Fe$_{11}$Ti(PO$_{4}$)$_{8}$ (P$\bar{1}$) by ML-r2SCAN+U => shear modulus 45 GPa
Zr2N (P42/mnm) by ML-DFT (PBEsol) => shear modulus 96 GPa
Bi$_{2}$CoMnO$_{6}$ (R3) by ML-r2SCAN+U => shear modulus 52 GPa
AlZnIn4GaSiTe8 (P-3m1) by ML-r2SCAN meta-GGA => shear modulus 11 GPa